Estimated by a model fitted to DFT

crystal; functional; ideal work of separation [J/m²]
orthorhombic V₃B₄ (001) on a tetragonal In (110) substrate; estimated r²SCAN+rVV10; 3.15
hexagonal Ti (101̄0) on a cubic HoTl (111) substrate; estimated r²SCAN+rVV10; 2.94
orthorhombic Ba₂ZnAs₂ (010) on an orthorhombic Ca₃SiO (001) substrate; estimated r²SCAN+rVV10; 0.8
TaN (101̄0) (P6̄2m) on a cubic Li (100) substrate; estimated r²SCAN+rVV10; 3.02